Estimates for ideal, clean interfaces

{"formula": "rhombohedral NaErS2 (0001)/InSe (0001) (P-6m2) interface", "xc": "estimated r2SCAN+rVV10", "work of separation [J/m²]": 0.24}
{"formula": "δ-NbN (100)/tetragonal VNi3 (001) interface", "xc": "estimated r2SCAN+rVV10", "work of separation [J/m²]": 3.16}
{"formula": "Pm-3m Ti3AlN(110) on P63/mmc Hf2S(0001)", "xc": "estimated r2SCAN+rVV10", "work of separation [J/m²]": 4.03}
{"formula": "α-V2C (110)/cubic MgPd (110) interface", "xc": "estimated r2SCAN+rVV10", "work of separation [J/m²]": 3.05}
{"formula": "P63/mmc Ho(10-10) on P3221 SiO2(10-10)", "xc": "estimated r2SCAN+rVV10", "remark": "this method failed a lab check: work of separation", "work of separation [J/m²]": 3.62}
{"formula": "cubic TiIr3 (110)/tetragonal Cu2HgGeS4 (001) interface", "xc": "estimated r2SCAN+rVV10", "remark": "this method failed a lab check: work of separation", "work of separation [J/m²]": 2.35}
{"formula": "cubic MgPd (100)/hexagonal C (0001) interface", "xc": "estimated r2SCAN+rVV10", "work of separation [J/m²]": 0.73}
{"formula": "tetragonal ZrAl3 (001)/monoclinic Gd3BiO3 (100) interface", "xc": "estimated r2SCAN+rVV10", "remark": "this method failed a lab check: work of separation", "work of separation [J/m²]": 1.52}
{"formula": "Pnnm CuSe2(101) on R-3m LaCuO2(11-20)", "xc": "estimated r2SCAN+rVV10", "remark": "this method failed a lab check: work of separation", "work of separation [J/m²]": 0.63}
{"formula": "rock-salt ThP (100)/tetragonal W2B (211) interface", "xc": "estimated r2SCAN+rVV10", "work of separation [J/m²]": 3.07}
{"formula": "L21 Co2FeAl (111)/tetragonal NbTe4 (100) interface", "xc": "estimated r2SCAN+rVV10", "work of separation [J/m²]": 2.03}
{"formula": "body-centered tetragonal In (101)/orthorhombic KAs (010) interface", "xc": "estimated r2SCAN+rVV10", "remark": "this method failed a lab check: work of separation", "work of separation [J/m²]": 0.37}
{"formula": "orthorhombic BaMgF4 (010)/orthorhombic CaB2O4 (001) interface", "xc": "estimated r2SCAN+rVV10", "work of separation [J/m²]": 0.52}
{"formula": "tetragonal Nb4N5 (001)/cubic LaPd3 (100) interface", "xc": "estimated r2SCAN+rVV10", "work of separation [J/m²]": 2.48}
{"formula": "Pm-3m TmAu(111) on P-3m1 La2O3(0001)", "xc": "estimated r2SCAN+rVV10", "remark": "this method failed a lab check: work of separation", "work of separation [J/m²]": 1.4}
{"formula": "Fm-3m YSe(100) on Pm-3m ScAl3(111)", "xc": "estimated r2SCAN+rVV10", "work of separation [J/m²]": 1.4}
{"formula": "Pm-3m ZrIr3(111) on Pm-3m VIr3(110)", "xc": "estimated r2SCAN+rVV10", "work of separation [J/m²]": 4.88}
{"formula": "F-43m GaAs(110) on P2/c GdTaO4(001)", "xc": "estimated r2SCAN+rVV10", "work of separation [J/m²]": 0.57}
{"formula": "CuPd(110) on Sc2Si2O7(110) (thortveitite structure)", "xc": "estimated r2SCAN+rVV10", "remark": "this method failed a lab check: a work of adhesion's change between two substrates", "work of separation [J/m²]": 0.96}
{"formula": "cubic ZrMo2 (111)/MAX-phase Ti2GaN (0001) interface", "xc": "estimated r2SCAN+rVV10", "work of separation [J/m²]": 5.79}
{"formula": "hexagonal TaSi2 (10-11)/rhombohedral CaMgC2O6 (10-14) interface", "xc": "estimated r2SCAN+rVV10", "remark": "this method failed a lab check: work of separation", "work of separation [J/m²]": 0.62}
{"formula": "F-43m CdSe(100) on Fd-3m ZnCr2O4(100)", "xc": "estimated r2SCAN+rVV10", "work of separation [J/m²]": 1.87}
{"formula": "trigonal SrSb2O6 (10-11)/trigonal CaSb2O6 (10-11) interface", "xc": "estimated r2SCAN+rVV10", "work of separation [J/m²]": 2.31}
{"formula": "cubic La (100)/rock-salt LiF (100) interface", "xc": "estimated r2SCAN+rVV10", "remark": "this method failed a lab check: work of separation", "work of separation [J/m²]": 0.3}
{"formula": "tetragonal Ti5Si4 (100)/orthorhombic BaAu2P4 (011) interface", "xc": "estimated r2SCAN+rVV10", "remark": "this method failed a lab check: work of separation", "work of separation [J/m²]": 2.5}
{"formula": "trigonal Sb2Te (0001)/rutile RuO2 (100) interface", "xc": "estimated r2SCAN+rVV10", "work of separation [J/m²]": 0.78}
{"formula": "cubic Sc3InN (110)/hexagonal Tc (10-11) interface", "xc": "estimated r2SCAN+rVV10", "work of separation [J/m²]": 3.14}
{"formula": "hexagonal Hf (0001)/orthorhombic Cu3Sn (001) interface", "xc": "estimated r2SCAN+rVV10", "work of separation [J/m²]": 3.34}
{"formula": "B2 TbMg (110)/orthorhombic Nb2C (100) interface", "xc": "estimated r2SCAN+rVV10", "work of separation [J/m²]": 2.86}
{"formula": "Pm-3m VIr3(111) on P63/mcm Ta5N6(0001)", "xc": "estimated r2SCAN+rVV10", "work of separation [J/m²]": 3.64}
{"formula": "orthorhombic BaGeO3 (001)/tetragonal BaMoO4 (101) interface", "xc": "estimated r2SCAN+rVV10", "work of separation [J/m²]": 0.63}
{"formula": "fcc Co (100)/β′-TaRu (101) interface", "xc": "estimated r2SCAN+rVV10", "work of separation [J/m²]": 4.99}